the mercury zinc fluoride Hg<sub>2</sub>ZnF<sub>6</sub> (Cmce) was studied in ML-HSE06 hybrid DFT, where its estimated least direct gap with spin-orbit coupling equals 3.25 eV.